Machine-learning estimates, not calculations

At the ML-r²SCAN+rVV10 level, a film of Mo₅Si₃ (101) (I4/mcm) on Si₂N₂O (100) (Cmc2₁) (remark: this method failed a lab check: work of separation) shows a work of separation (WoS) of 3.1 J/m².
At the ML-r²SCAN+rVV10 level, the Sr (111)/TaN-terminated Ta₂N (10−11) (ε-Fe2N structure) interface (remark: this method has passed no lab check, and failed one on pairs that react) shows an interfacial cleavage energy of 1.7 J/m².
According to ML-r²SCAN+rVV10, Fddd TiSi2(010) on Imm2 Cu2SnTe3(010) has a work of separation (WoS) of 1.5 J/m².
At the ML-r²SCAN+rVV10 level, a film of Ru (0001) (P6₃/mmc) on SrCaGe (001) (Pnma) (remark: this method failed a lab check: work of separation) shows a work of separation (WoS) of 2.2 J/m².